Machine-learning estimates (not simulated directly)

With ML-r²SCAN, we obtain for Zn(SH)Br (space group Pnma, No. 62) a static k value of 6.6.
With ML-HSE06 with spin–orbit coupling, we obtain for the MgS0.875Te0.125–Zn0.3125Cd0.6875S heterointerface, coherently strained to (001)-oriented Zn0.625Cd0.375Se (remark: this method failed a lab check) a valence band offset Ev(first layer) − Ev(second layer) of -0.02 eV.
Calculations on Al4O5F2 (space group C2/m, No. 12) with ML-rev-vdW-DF2 yield a bulk modulus K of 147 GPa.
Calculations on a HfGe contact to InGaAs2(110) with ML-r2SCAN with HSE06 band edges (remark: this method failed a lab check) yield an n-type SBH of -0.17 eV.
With ML-r2SCAN+rVV10, we obtain for ZnSnF6(11-20) (R-3) on a RbHoSe2(10-14) (R-3m) substrate (remark: this method failed a lab check) an ideal work of separation (W_sep) of 0.63 J/m².
With ML-r²SCAN, we obtain for Ta2LaPt (space group Pmma, No. 51) an intraband plasma frequency of 3.90 eV.
Calculations on ZrO2(110) (Fm-3m) on a Cu15Si4(110) (I-43d) substrate with ML-r2SCAN+rVV10 (remark: this method failed a lab check) yield an ideal work of separation (W_sep) of 1.64 J/m².
Calculations on the (010) gadolinia surface (space group P21/m, No. 11) with ML-r2SCAN+rVV10 yield a surface energy of 1.32 J/m².
Calculations on the (010) surface of ZrMn3CuSiNiP5 (space group Cmmm) with ML-RPBE yield a RPBE Ead(CH3) of 0.56 eV.
With ML-r2SCAN+rVV10 with HSE06 band edges, we obtain for a ThN(111) (Fm-3m)/Gd2O3(110) (Ia-3) Schottky contact, fit 2 (remark: this method failed a lab check; 4f levels left out) an n-type SBH of 0.98 eV.
With ML-r2SCAN+rVV10, we obtain for PtVAsS6 (space group I4/mmm, No. 139) a predicted E_gap of 0.00 eV.
With ML-r2SCAN+rVV10, we obtain for La4Y3ScTe8 (space group P4mm) a ΔEf of -1.65 eV/atom.
Calculations on LaIn3S6 (space group P3, No. 143) with ML-r²SCAN yield a predicted E_gap of 1.63 eV.
Calculations on amorphous germanium-silicon-antimony-sulfur (42 at.% Ge, 2 at.% Si, 26 at.% Sb and 30 at.% S) with ML-r2SCAN+rVV10 (remark: a learned potential made the glass) yield an energy of formation of -0.04 eV/atom.
Calculations on amorphous B/Al-doped SiO2 (13 cation % B and 6 cation % Al) with ML-r2SCAN with HSE06's shift (remark: a learned potential made the glass; this method failed a lab check) yield a predicted Tauc gap of 7.88 eV.
Calculations on amorphous arsenic-antimony-tellurium (17 at.% As, 47 at.% Sb and 36 at.% Te) with ML-r2SCAN with HSE06's shift (remark: a learned potential made the glass; this method failed a lab check) yield a predicted Tauc gap of 0.40 eV.
With ML-r²SCAN, we obtain for the (101) Ba2Hf2Ge3O12 surface (space group I41/acd, No. 142) a surface energy of 1.27 J/m².
Calculations on the In0.8125Ga0.1875As0.875Sb0.125–Al0.0625Ga0.9375As heterointerface, coherently strained to (110)-oriented InAs with ML-HSE06 with spin–orbit coupling (remark: this method failed a lab check) yield a valence band offset Ev(first layer) − Ev(second layer) of -0.11 eV.
With ML-r²SCAN, we obtain for ScSbO4 (space group I41md, No. 109) a high-frequency dielectric constant ε∞ (r2SCAN) of 4.22.
Calculations on Cmcm YGe(010) on Fm-3m K2Te(110) with ML-r2SCAN+rVV10 (remark: this method failed a lab check) yield an ideal work of separation (W_sep) of 0.57 J/m².
With ML-HSE06, we obtain for antisite silver on the barium sublattice (AgBa) in BaAgTeF (space group P4/nmm, No. 129) (remark: further charges may be stable) a trap level Et − Ev (-/0) of 0.02 eV.
Calculations on VCa6Zn (space group P-3m1) with ML-r²SCAN yield an intraband plasma frequency of 2.12 eV.
Calculations on a-Si-B-Al-Ti-O (cation ratio Si:B:Al:Ti = 73:12:8:7) with ML-r²SCAN (remark: a learned potential made the glass) yield a low-frequency dielectric constant of 4.25.
Calculations on a-Nb-Si-O (cation ratio Nb:Si = 58:42) with ML-r2SCAN+rVV10 (remark: a learned potential made the glass) yield an energy of formation of -2.88 eV/atom.
Calculations on Nb2AuHf (space group P63/mmc, No. 194) with ML-r²SCAN yield a bulk modulus K of 165 GPa.
With ML-r²SCAN, we obtain for the (301) HfMoO5 surface (space group Pnma, No. 62) an E_vac − E_VBM of 8.04 eV.
Calculations on a-Sn-Ge-Zn-Al-O (cation ratio Sn:Ge:Zn:Al = 58:20:14:8) with ML-r2SCAN+rVV10 (remark: a learned potential made the glass) yield an energy of formation of -1.81 eV/atom.
Calculations on the In0.9375Ga0.0625As–In0.8125Al0.1875As0.6875P0.3125 heterointerface, coherently strained to (001)-oriented InP with ML-HSE06 with spin–orbit coupling (remark: this method failed a lab check) yield a valence band offset Ev(first layer) − Ev(second layer) of 0.31 eV.
Calculations on Rb2Se3(010) (Cmc21)/ZnV2O6(001) (C2/m) with ML-r2SCAN+rVV10 with HSE06 band edges yield a valence band offset Ev(film) − Ev(substrate) of 2.00 eV.
Calculations on CaAu8Ga2 (space group C2/m, No. 12) with ML-r²SCAN yield a ΔEf of -0.29 eV/atom.
Calculations on a neutral Cr vacancy in CrRh3 (space group Pm-3m) (Cr-rich) with ML-r²SCAN yield a defect formation energy of 2.54 eV.
With ML-r²SCAN, we obtain for the (114) MgV3O4 surface (space group I4/mmm, No. 139) a surface energy of 1.50 J/m².